The following values are all machine-learning estimates of the named functional's results, rather than calculations or measurements. Some random noise has been added.

We consider the N_i defect at the Sb/Si(110) interface (remark: an idealized interface), for which the surrogate r2SCAN bulk-to-interface segregation energy is about -0.5 eV.
According to surrogate HSE06, the binding energy (positive if they attract) (between neutral defects) for a pair made of Si-site Zr and a W interstitial (Zr_Si–W_i) in zinc-blende Si0.5Ge0.5 (F-43m, cubic, chemically ordered alloy) equals 0.90 eV.
In surrogate HSE06, the trapping energy (energy released when the neutral cluster binds one more neutral interstitial) associated with the defect in Si-I made by adding interstitial Mn to the P2V cluster is 3.25 eV.
The surrogate r2SCAN+rVV10 data give the relaxed film-substrate work of separation for Co(0001)/ThO2(111) with an amount of F equivalent to 2/3 ML between film and substrate (remark: this method failed a lab check: a work of adhesion's change between two substrates) as 0.8 J/m2.
Next is the (Br_Ge–Na_i) defect complex in zinc-blende SiGe (an ordered alloy), where surrogate HSE06 puts the pairing energy (positive if bound) for neutral defects at about 1.13 eV.
Our surrogate HSE06 estimate of the binding energy of the added interstitial for a vacancy decorated with three Te on adjacent substitutional sites in diamond-cubic Ge (No. 227) after capturing an interstitial Cr atom (remark: all defects neutral) is about 1.4 eV.
The surrogate r2SCAN+rVV10 relaxed work of adhesion for the W(110)/Ti-terminated Ti5Si3(0001) interface after the addition of Cr at a coverage of 0.40 ML (remark: this method has passed no lab check, and failed one on pairs that react) is 4.9 J/m2.
The entry for α-germanium containing the Nb_i defect attached to a vacant site bordered by two Si in substitutional positions records the surrogate HSE06 neutral-interstitial binding energy as 3.3 eV.
Modelling Pd(001) on Y2O3(110) with O at 0.20 monolayer coverage between them (remark: not checked against measurements) with surrogate r2SCAN, one finds that the separation energy per unit area (after relaxation, impurity kept on the side that minimizes the energy) is 1.38 J/m2.
The surrogate r2SCAN functional places the segregation energy (dopant energy at the best interface site minus that inside the semiconductor) for Ga substituting for Si at the junction of Mo (bcc) and Si(110) (remark: an idealized interface) at -0.6 eV.
The surrogate HSE06 interstitial trapping energy (energy before capture minus energy after, neutral charge states throughout) for a vacancy decorated with one As on adjacent substitutional sites in Si-I after capturing an extra F atom between lattice sites is about 3.1 eV.
Note that the surrogate HSE06 cumulative binding energy for the dopant-decorated vacancy N2V in diamond cubic silicon (remark: all defects neutral) is about 5.2 eV.
The surrogate r2SCAN data give the work of separation after relaxation for the interface between Sb(0001) and CoSi2(111) containing 4.6 Al atoms per square nanometre (remark: not checked against measurements) as 0.46 J/m2.
The pair binding energy (energy of the isolated neutral defects minus that of the neutral pair) obtained with surrogate HSE06 for a defect pair in ML MoSe2 with an adsorbed C atom next to an adsorbed Zn atom is 1.66 eV.
